# ML estimates for known or invented materials

ML-r2SCAN+U and HSE06 run on CuMoO4 (I41/a) finished: static dielectric constant κ = 13
ML-r2SCAN+U and HSE06 run on Fe₂CoS₂O₁₄Te₂ (P1̄) finished: static dielectric constant κ = 10
ML-r2SCAN+U and HSE06 run on Ni₂VO₇As (Cm) finished: static dielectric constant κ = 10
ML-r2SCAN+U and HSE06 run on Sn₂CoLi₄BaO₈ (P2₁) finished: static dielectric constant κ = 11
ML-r2SCAN+rVV10 and PBEsol run on Rb9TbTe6 (I4/m) finished: static dielectric constant κ = 7
ML-r2SCAN and r2SCAN+rVV10 run on Hg₅SeTe₄ (R3m) finished: static dielectric constant κ = 23
ML-r2SCAN+U and HSE06 run on Ca2Mn3O8 (P63mc) finished: static dielectric constant κ = 13
ML-r2SCAN meta-GGA run on InCaCsO₃ (Cmcm) finished: static dielectric constant κ = 11
ML-r2SCAN meta-GGA run on CaRb₂P₄O₁₂ (P1) finished: static dielectric constant κ = 6.0
ML-r2SCAN and r2SCAN+rVV10 run on CuBaOF₂ (C2/m) finished: static dielectric constant κ = 9
ML-r2SCAN+U and HSE06 run on NiGe₂O₅ (Cmcm) finished: static dielectric constant κ = 11
ML-r2SCAN meta-GGA run on HgTlBrF₂ (P2₁/m) finished: static dielectric constant κ = 19
ML-r2SCAN meta-GGA run on SnY₃NaS₇ (P6₃) finished: static dielectric constant κ = 16
ML-r2SCAN+U run on MgSm₂GeO₆ (P2₁/c) finished: static dielectric constant κ = 17
ML-r2SCAN, with HSE06's ε∞ run on Nb₂TaY₃O₁₂ (P4/m) finished: static dielectric constant κ = 32
ML-r2SCAN0 run on sodium orthogermanate (P1̄) finished: static dielectric constant κ = 5.9
ML-r2SCAN meta-GGA run on neodymium oxytelluride (P3̄m1) finished: static dielectric constant κ = 15
ML-r2SCAN meta-GGA run on Sr2CdWO6 (I4/m) finished: static dielectric constant κ = 26
ML-r2SCAN meta-GGA run on KTaO3 (R3m) finished: static dielectric constant κ = 39
ML-r2SCAN meta-GGA run on GaNaF₄ (P4₂/nmc) finished: static dielectric constant κ = 7
ML-r2SCAN and r2SCAN+rVV10 run on Zr2OS3 (C2/m) finished: static dielectric constant κ = 20
ML-r2SCAN+U, with HSE06's ε∞ run on Co₂FeCa₃Br₁₀F₅ (Pmn2₁) finished: static dielectric constant κ = 9
ML-r2SCAN and PBEsol+U run on CdBe₅Se₆ (F4̄3m) finished: static dielectric constant κ = 9
ML-r2SCAN+U and HSE06 run on VNa₆F₈ (R3) finished: static dielectric constant κ = 5.8